Estimated by a model fitted to DFT

Nb5N6 (10-10) deposited on Cu3Al (001)
functional: ML-r2SCAN+rVV10
interfacial work of separation: 2.96 J/m2

Fm-3m Rh(111) on P63/mmc BaAgSb(10-10)
functional: ML-r2SCAN+rVV10
remark: this method failed a lab check: work of separation
interfacial work of separation: 1.69 J/m2

ilmenite-type CaSnO3 (10-14) deposited on Bi2Al4O9 (100)
functional: ML-r2SCAN+rVV10
interfacial work of separation: 0.5 J/m2

TaN (10-11) [P-6m2] deposited on ZrTe (10-10)
functional: ML-r2SCAN+rVV10
interfacial work of separation: 2.03 J/m2

MnPt (110) deposited on Bi2Ru2O7 (111)
functional: ML-r2SCAN+rVV10
interfacial work of separation: 2.47 J/m2

Pt2Te3 (0001) deposited on Zr5Si3 (0001)
functional: ML-r2SCAN+rVV10
interfacial work of separation: 1.99 J/m2

R-3m RbTbSe2(0001) on P42/ncm AuI(001)
functional: ML-r2SCAN+rVV10
interfacial work of separation: 0.25 J/m2

YScO3 (100) deposited on YF3 (010)
functional: ML-r2SCAN+rVV10
interfacial work of separation: 1.44 J/m2

V (100) deposited on Cs (111)
functional: ML-r2SCAN+rVV10
interfacial work of separation: 0.59 J/m2

SnSe2 (0001) deposited on Li2Te (111)
functional: ML-r2SCAN+rVV10
interfacial work of separation: 0.35 J/m2

Pd7Se4 (110) deposited on SrBi2Ta2O9 (110)
functional: ML-r2SCAN+rVV10
remark: this method failed a lab check: work of separation
interfacial work of separation: 1.1 J/m2

interface between Ir (111) and Ta2B (101) (CuAl2 structure)
functional: ML-r2SCAN+rVV10
remark: this method has passed no lab check, and failed one on pairs that react
interfacial work of separation: 5.41 J/m2

Cmce Ga(111) on P6/mmm NbB2(11-20)
functional: ML-r2SCAN+rVV10
interfacial work of separation: 2.39 J/m2

Ta2C (01-11) deposited on TiO2 (100) [P42/mnm]
functional: ML-r2SCAN+rVV10
remark: this method failed a lab check: work of separation
interfacial work of separation: 1.9 J/m2

TaIr3 (100) deposited on V3Sn (100)
functional: ML-r2SCAN+rVV10
interfacial work of separation: 5.15 J/m2

Ag3Sn (100) deposited on MgMoN2 (0001)
functional: ML-r2SCAN+rVV10
remark: this method failed a lab check: work of separation
interfacial work of separation: 1.81 J/m2